Rough figures, taken from calculations and perturbed at random

According to approximate HSE06, the magnesium–fluorine complex (MgAl–FO) in corundum (aluminum oxide) has a binding energy E_b (positive = bound) for (F_O-Mg_Al) (q = 0) formed from F_O (q = +1) + Mg_Al (q = -1) of 0.56 eV. According to approximate HSE06, the carbon–arsenic complex (CSi–AsSi) in diamond cubic silicon (No. 227) has a binding energy E_b (positive = bound) for neutral defects of -0.47 eV. According to approximate HSE06, the oxygen–gallium complex (ON–GaAl) in wurtzite aluminum nitride (No. 186) has a binding energy E_b (positive = bound) for (Ga_Al-O_N) (q = -1) formed from Ga_Al (q = 0) + O_N (q = -1) of 1.34 eV. At the approximate HSE06 level, P on Si's site next to interstitial O in 4H-SiC (P63mc) shows a binding energy E_b (positive = bound) for Fermi energy at the valence band edge of -0.27 eV. At the approximate HSE06 level, the germanium–germanium complex (GeZr–GeZr) in monoclinic zirconium dioxide shows a binding energy E_b (positive = bound) for (Ge_Zr-Ge_Zr) (q = 0) formed from Ge_Zr (q = 0) + Ge_Zr (q = 0) of 0.92 eV. At the approximate HSE06 level, As on Si's site next to a vacancy of Si in zinc-blende SiGe (F-43m) (an ordered alloy) (remark: As_Si–v_Si(+1) can rearrange into a lower defect) shows a binding energy E_b (positive = bound) for Fermi energy at the valence band edge of -0.29 eV. At the approximate HSE06 level, Zn on In's site next to interstitial F in bixbyite In2O3 (Ia-3) (remark: Zn_In–F_i can rearrange into a lower defect; F_i can rearrange into a lower defect) shows a binding energy E_b (positive = bound) for (Zn_In-Fᵢ) (q = -1) formed from Zn_In (q = -1) + Fᵢ (q = 0) of 0.74 eV. At the approximate HSE06 level, the vacancy–titanium complex (VN–TiSi) in beta-silicon nitride shows a binding energy E_b (positive = bound) for (Ti_Si-V_N) (q = 0) formed from Ti_Si (q = 0) + V_N (q = 0) of 1.94 eV. According to approximate HSE06, the hydrogen–oxygen complex (Hᵢ–O_N) in cubic boron nitride (BN) (No. 216) has a binding energy E_b (positive = bound) for neutral defects of 3.8 eV. According to approximate HSE06, the hydrogen–zirconium complex (Hᵢ–Zr_Si) in quartz (silicon dioxide) (No. 154) has a binding energy E_b (positive = bound) for neutral defects of 0.09 eV. At the approximate HSE06 level, the fluorine–aluminum complex (FO–AlSc) in cubic scandia (No. 206) shows a binding energy E_b (positive = bound) for (Al_Sc-F_O) (q = 0) formed from Al_Sc (q = 0) + F_O (q = 0) of 0.22 eV. According to approximate HSE06, the hydrogen–hydrogen complex (Hᵢ–Hᵢ) in romarchite (stannous oxide) has a binding energy E_b (positive = bound) for (Hᵢ-Hᵢ) (q = 0) formed from Hᵢ (q = +1) + Hᵢ (q = +1) + 2 e⁻ of 1.07 eV. According to approximate HSE06, the carbon–carbon complex (CS–CS) in molybdenite (molybdenum disulphide) (No. 194) has a binding energy E_b (positive = bound) for (C_S-C_S) (q = -2) formed from C_S (q = -1) + C_S (q = -1) of 0.81 eV. According to approximate HSE06, the calcium–arsenic complex (CaGa–AsN) in wurtzite gallium(III) nitride (remark: As_N–Ca_Ga(+4) can rearrange into a lower defect; As_N–Ca_Ga(+4) may not be converged; As_N–Ca_Ga can rearrange into a lower defect; the host may rearrange around As_N–Ca_Ga(+4)) has a binding energy E_b (positive = bound) for Fermi energy at the valence band edge of 1.44 eV. At the approximate HSE06 level, the hydrogen–vacancy complex (Hᵢ–V_La) in rhombohedral LAO (No. 167) (remark: the host may rearrange around v_La–H_i(+2); a lower state of v_La–H_i(+2) may be missing) shows a binding energy E_b (positive = bound) for (V_La-Hᵢ) (q = +2) formed from V_La (q = +1) + Hᵢ (q = +1) of 1.47 eV. At the approximate HSE06 level, the lanthanum–calcium complex (LaHf–CaHf) in baddeleyite-type hafnia shows a binding energy E_b (positive = bound) for Fermi energy at mid-gap of -0.34 eV. According to approximate HSE06, the zinc–zinc complex (ZnGa–ZnGa) in monoclinic gallium(III) oxide has a binding energy E_b (positive = bound) for (Zn_Ga-Zn_Ga) (q = -2) formed from Zn_Ga (q = -1) + Zn_Ga (q = -1) of -0.62 eV. According to approximate HSE06, Cl on Te's site next to P on Te's site in zinc-blende CdTe (F-43m) (remark: the host may rearrange around Cl_Te–P_Te(+2); the host may rearrange around P_Te(+1)) has a binding energy E_b (positive = bound) for (Cl_Te-P_Te) (q = +2) formed from Cl_Te (q = +1) + P_Te (q = +1) of -0.34 eV. According to approximate HSE06, the silicon–aluminum complex (SiHf–AlSi) in zircon-type hafnium orthosilicate (remark: Al_Si–Si_Hf can rearrange into a lower defect) has a binding energy E_b (positive = bound) for (Al_Si-Si_Hf) (q = -3) formed from Al_Si (q = -1) + Si_Hf (q = -2) of -0.35 eV. At the approximate HSE06 level, the vacancy–oxygen complex (VGa–OAs) in cubic gallium(III) arsenide (remark: v_Ga can rearrange into a lower defect) shows a binding energy E_b (positive = bound) for (O_As-V_Ga) (q = -2) formed from O_As (q = +1) + V_Ga (q = -3) of 2.25 eV. At the approximate HSE06 level, the yttrium–fluorine complex (YZr–FO) in monoclinic HZO (HfZrO₄) (No. 7) (ordered alloy structure) shows a binding energy E_b (positive = bound) for (F_O-Y_Zr) (q = 0) formed from F_O (q = +1) + Y_Zr (q = -1) of 0.62 eV. According to approximate HSE06, the antimony–antimony complex (SbGe–SbGe) in diamond-cubic germanium has a binding energy E_b (positive = bound) for neutral defects of -0.39 eV. At the approximate HSE06 level, the silicon–selenium complex (SiIn–SeP) in zinc blende indium(III) phosphide (No. 216) shows a binding energy E_b (positive = bound) for Fermi energy at the valence band edge of -0.53 eV. According to approximate HSE06, interstitial H next to interstitial O in hexagonal La2O3 (P-3m1) has a binding energy E_b (positive = bound) for neutral defects of 3.09 eV. According to approximate HSE06, the oxygen–molybdenum complex (OS–MoW) in 2H-tungsten disulphide has a binding energy E_b (positive = bound) for neutral defects of -0.69 eV. According to approximate HSE06, the oxygen–hydrogen complex (Oᵢ–Hᵢ) in monoclinic IGZO (InGaZnO₄) (No. 10) (ordered alloy structure) has a binding energy E_b (positive = bound) for (Hᵢ-Oᵢ) (q = +1) formed from Hᵢ (q = +1) + Oᵢ (q = 0) of 0.62 eV.